ML estimates for known or invented materials (not simulated directly)

1. Au(111) [Fm-3m]/HoTl(100) [Pm-3m] interface: ML-r2SCAN+rVV10 (remark: this method failed a lab check) work of separation W$_{sep}$ 3.66 J/m^2
2. amorphous Co49Ti37Ge14 oxide: ML-r2SCAN (remark: a learned potential made the glass) DC dielectric constant 17.1
3. Bi14Mo5O36 (C2), interstitial H: ML-HSE06 (remark: further charges may be stable) (1+/0) defect level above the top of the valence band 2.78 eV
4. amorphous SiO$_2$/HfO$_2$ gate stack with 50% Rb–50% Ti oxide dipole layer: ML-r2SCAN (remark: a learned potential made the glass; this method failed a lab check; the HfO2 is largely crystalline) V$_t$ shift -1.126 V
5. NaYP2S6 (C2), Na on P's site: ML-HSE06 (remark: further charges may be stable) (0/1-) defect level above the top of the valence band 1.47 eV
6. triclinic CaCrTeO$_6$ (P-1): ML-r2SCAN estimated band gap 0.97 eV
7. tetragonal Sn$_3$Sb$_3$Pd$_{13}$PbO (P4/mmm): ML-r2SCAN K$_0$ 129 GPa
8. Ni$_2$In$_3$ on BAs(110): ML-r2SCAN with HSE06 band edges (remark: this method failed a lab check) n-type SBH 1.50 eV